Formula, Symmetry, Theory, Predicted energy band gap [eV]
AuF6HfIn, "P-42m, no. 111", ML-DD-r2SCANH, 3.21
C11H11ClN2O, "P21, no. 4", ML-HSE06, 4.10
As2Be2O7, "P1, no. 1", ML-HSE06, 5.61
Li6MnO6V2, "P21/c, no. 14", ML-HSE06, 2.83
AlCaCsF6, "Imma, no. 74", ML-HSE06, 9.09
CuMgO2, "P42/mnm, no. 136", ML-GW (G0W0 from r2SCAN), 2.08
CaZr6CrO16, P1, ML-HSE06, 2.84
ordered In0.5Ga0.5BiS3, "Ama2, no. 40", ML-HSE06, 2.40
C10H21Br2N3OPt, "P-1, no. 2", ML-HSE06, 4.15
AlHf2IrLi2PtSn, "I212121, no. 24", ML-HSE06, 1.64
GaInRh, "Pnma, no. 62", ML-HSE06, 0.00
Ge4H27Mn9, "R-3, no. 148", ML-HSE06, 2.11
Li2SrTe4Th, "Pc, no. 7", ML-HSE06, 1.93
BiSc4N3, P63/mmc, ML-HSE06, 0.00
FrI5Rb4, "R-3m, no. 166", ML-HSE06, 4.74
Cl6CsRbSn, "P4/m, no. 83", ML-HSE06, 4.22